Estimated by a model fitted to DFT

## α-aluminium oxide (space group R-3c), Si-Te pair (Si_Al–Te_O)
ML-predicted HSE06 results
binding energy Eb (energy cost of separating the pair) for Fermi level in the middle of the gap: 0.49 eV

## tetragonal rutile stannic oxide, F-N pair (F_i–N_i)
surrogate HSE06 results
binding energy Eb (energy cost of separating the pair) for neutral defects: 2.02 eV

## cubic dicopper oxide (Cu2O) (space group Pn-3m), Ge-Fe pair (Ge_Cu–Fe_i)
ML-HSE06 results
binding energy Eb (energy cost of separating the pair) for Ge_Cu⁰ + Fe_i⁺ -> (Ge_Cu-Fe_i)⁺: 0.73 eV

## cubic Y2O3 (space group Ia-3), C on O's site next to C on Y's site
ML-HSE06 results
binding energy Eb (energy cost of separating the pair) for C_O²⁻ + C_Y³⁻ -> (C_O-C_Y)⁵⁻: 0.71 eV

## polar orthorhombic hafnium dioxide (space group Pca21), P-Sr pair (P_O–Sr_Hf)
ML-estimated HSE06 results
binding energy Eb (energy cost of separating the pair) for P_O⁺ + Sr_Hf²⁻ -> (P_O-Sr_Hf)⁻: 0.89 eV

## monoclinic zirconium oxide (space group P21/c), B-Sr pair (B_Zr–Sr_Zr)
ML-estimated HSE06 results
binding energy Eb (energy cost of separating the pair) for B_Zr⁰ + Sr_Zr⁰ -> (B_Zr-Sr_Zr)⁰: 1.81 eV

## β-gallia (space group C2/m), Cr-Ni pair (Cr_i–Ni_i)
ML-predicted HSE06 results
binding energy Eb (energy cost of separating the pair) for Cr_i³⁺ + Ni_i²⁺ -> (Cr_i-Ni_i)⁵⁺: -1.65 eV

## zinc blende gallium(III) arsenide (space group F-43m), As-Cl pair (As_Ga–Cl_As)
ML-predicted HSE06 results
binding energy Eb (energy cost of separating the pair) for As_Ga⁰ + Cl_As⁰ -> (As_Ga-Cl_As)⁰: 1.48 eV